a-Ge$_{15.6}$W$_{13.3}$O$_{71.1}$; ML-r²SCAN with HSE06's shift (remark: a learned potential made the glass; this method failed a lab check); refractive index at 633 nm 1.763